These calculated values have been blurred a little, so none is exact

monoclinic HfO$_2$, Sn-for-Hf substitution neighboring Cu at an interstitial site
functional: approximate HSE06 hybrid DFT
pair binding energy (neutral pair from neutral constituents, isolated defects minus complex): 0.93 eV

4H-SiC (P63mc), B on Si's site next to P on C's site
functional: approximate HSE06 hybrid DFT
remark: B_Si–P_C(0) can rearrange into a lower defect
pair binding energy ((B$_{Si}$–P$_{C}$)$^{0}$ formed from B$_{Si}^{-1}$ + P$_{C}^{+1}$, isolated defects minus complex): 1.49 eV

wurtzite GaN (#186), B-for-Ga substitution neighboring a C-for-N substitution
functional: approximate HSE06 hybrid DFT
pair binding energy (E$_F$ at the CBM, isolated defects minus complex): 0.03 eV